Task: estimate the ML-r2SCAN result for Y$_2$Co$_2$Rh$_{15}$ in No. 166.
Answer: states at Fermi level 1.07 per eV per atom